* Ca10As2Se7 (C2/m, #12), (001) surface: ML-r2SCAN meta-GGA specific surface energy 0.63 J/m^2
* lithium indium telluride (I-42d, #122), (110) surface: ML-r2SCAN meta-GGA VBM depth below vacuum 5.81 eV
* YNi2(100) [Fd-3m]/germanium selenide (001) [Pnma] stack: ML-r2SCAN+rVV10 (remark: this method failed a lab check) ideal work of separation (W_sep) 2.63 J/m^2
* lead(001)/γ-LiAlO2-type lithium aluminate (100) interface: ML-r2SCAN+rVV10 (remark: this method failed a lab check) separation work 0.29 J/m^2
* Sn2Ca3Ge4S10 (I-42m, #121): ML-HSEsol high-frequency relative permittivity 8.1
* non-crystalline silicon yttrium lithium oxide (Y/(Si+Y+Li) = 0.33, Li/(Si+Y+Li) = 0.17): ML-r2SCAN meta-GGA (remark: a learned potential made the glass) ε(0) 9.2
* SrP3 (C2/m, #12), nitrogen replacing phosphorus, defect formation energy minimized over growth conditions: ML-r2SCAN with HSE06 band edges (remark: further charges may be stable) E_form (EF at midgap) 1.47 eV
* non-crystalline S-As-Si-Sb (31 at.% As, 9 at.% Si and 3 at.% Sb, balance S): ML-r2SCAN+rVV10 (remark: a learned potential made the glass) tensile modulus 14.3 GPa
* PtAgLiSb (P4/nmm, #129): ML-r2SCAN, from the Fermi surface direction-averaged plasma frequency 5.54 eV
* titanium nitride (001)/hafnium oxide (101) (tetragonal zirconia type) interface: ML-r2SCAN+rVV10 with HSE06 band edges Schottky barrier to the conduction band 1.64 eV
* CrNdO4Br (P-1, #2), chromium-on-neodymium antisite defect: ML-r2SCAN with HSE06 band edges (remark: further charges may be stable; 4f levels left out) (0/1+) donor level above the valence band 0.50 eV
* NaSrBi (Pnma), (100) surface: ML-r2SCAN meta-GGA specific surface energy 0.53 J/m^2